The following values are all machine-learning estimates of the named functional's results, rather than calculations or measurements. Some random noise has been added.

[estimated r2SCAN] The relaxed work of separation (impurity left on the energetically preferred surface) for rhombohedral perovskite-type LaAlO3(11-20) coated with V(110), with an amount of F equivalent to 1/4 ML at the boundary (remark: not checked against measurements) is about 1.8 J/m².
The entry for a complex of H on a host lattice site and one Bi atom in place of a host Ge atom at nearest-neighbour separation in germanium (remark: all defects neutral) records the estimated HSE06 pair binding energy as about 1.7 eV.
The estimated HSE06 value of the trap binding energy (last interstitial only, all species neutral, positive if trapped) for an interstitial Ru atom trapped by a single Sb2V defect in Si (Fd-3m) is 2.8 eV.
Evaluating the energy of segregation (dopant at the optimal interface site minus dopant in the semiconductor) for LuSi on SiGe(001) with Mo at an interstitial site at the interface (remark: an idealized interface) with estimated r2SCAN gives -1.4 eV.
Next is substitutional In at the boundary between SiGe(110) and a film of WSi2 (MoSi2 type) (remark: an idealized interface), where estimated r2SCAN puts the dopant segregation energy at -0.4 eV.
Modelling the TiN(001)/Zr-ended SrZrO3(010) (orthorhombic perovskite structure) stack with 13.4 atoms of S per square nanometre between the layers (remark: not checked against measurements) with estimated r2SCAN, one finds that the work of separation is about 0.42 J/m².
Property: pairing energy (isolated neutral defects minus neutral pair, positive if bound); system: the nearest-neighbour pair of H at a site normally held by P and N substituting for P in InP; estimated HSE06 value: 0.1 eV.
Method: estimated r2SCAN; property: work of separation (relaxed separated slabs minus the joined interface, per unit area, with the impurity on its preferred side); structure: Cr(110) bonded to YSi(111) (CrB structure) with an amount of O equivalent to 0.56 ML in between (remark: not checked against measurements); value: 2.26 J/m².
For a system consisting of Sc3Si5 on Si(001) with substitutional Sb on the Si site at the interface (remark: an idealized interface), the estimated r2SCAN best-site segregation energy is -1.11 eV.
Method: estimated HSE06; property: binding energy (cost of moving the two defects far apart, all species neutral); structure: Ga2O3 with Sr occupying one Ga site sitting right next to one Ni atom in an interstitial position; value: 3.4 eV.
For the relaxed separation work of the Sr(001)/orthorhombic perovskite-type LaScO3(100) stack with Cl at 0.88 monolayer coverage between the layers (remark: this method failed a lab check: a work of adhesion's change between two substrates), estimated r2SCAN+rVV10 yields 0.95 J/m².
